ML estimates for real and hypothetical materials (not simulated directly).

We ran ML-r²SCAN+rVV10 and r²SCAN on Mg2Sn2SbP3 (C2) and found that its (k_t²)_max is 0.18 %. When hexagonal Na$_{2}$TaNbTe$_{4}$ (#187) is calculated with ML-r²SCAN+rVV10 and r²SCAN, the (k_t²)_max is 0.14 %.